crystal; space group; method; high-frequency dielectric constant
silver cadmium phosphide Ag4CdP12; Pbcn; ML-r2SCAN and r2SCAN+rVV10; 11